{"compound": "amorphous 50.9Ta2O5–30.2Al2O3–7.5Y2O3–11.3TiO2 (mol%)", "method": "an ML model of a learned potential", "density [g/cm^3]": 5.72}